* Os deposited on ZnO(0001): ML-r²SCAN interfacial energy 3.05 J/m²
* ZrGa on diamond(111): ML-r²SCAN interfacial energy 3.00 J/m²
* ZrRh$_3$ deposited on α-Ga$_2$O$_3$(0001): ML-r²SCAN interfacial energy 0.16 J/m²
* HfRh3 on β-Ga2O3(001): ML-r²SCAN interfacial energy 0.63 J/m²
* YSn$_3$ deposited on GaAs(110): ML-r²SCAN interfacial energy 0.18 J/m²
* ScAs deposited on Si(110), with Cl segregation: ML-r²SCAN interfacial energy 0.65 J/m²
* MgAu on SiGe(110): ML-r²SCAN interfacial energy 0.87 J/m²
* TiIr deposited on Si(110), with B segregation: ML-r²SCAN interfacial energy 0.44 J/m²